1. Au3Zr/a-Al2O3 gate stack, interfacial oxygen 7 nm⁻²: ML-DFT-r2SCAN (remark: a learned potential made the glass) unrelaxed work of separation 3.5 J/m²
2. Ge3TeSe2 [P3m1], substitutional aluminum on the germanium site (AlGe): ML-DFT-HSE06 (remark: further charges may be stable) transition level above valence band (0/-1) 0.3 eV
3. bilayer NbOBr2: ML-r²SCAN+rVV10 (remark: this method failed a lab check) work of separation 0.23 J/m²
4. triclinic CaGe2O5, substitutional iron on the germanium site (FeGe), in the growth limit that most favours this defect: ML-r²SCAN with HSE06 band edges (remark: further charges may be stable) formation energy with Fermi level in mid gap 1.0 eV
5. Ru2Si on ZnTe(001): ML-DFT-r2SCAN interface energy 1.4 J/m²
6. PtThCu6Be4 [P6/mmm]: ML-DFT-r2SCAN estimated band gap 0.0 eV
7. Hf2ZrCo2Pt2Zn4 [Pm]: ML-DFT-HSE06 estimated band gap 0.0 eV
8. TiCrRh6 [P4/mmm]: ML-DFT-r2SCAN plasma frequency 4.9 eV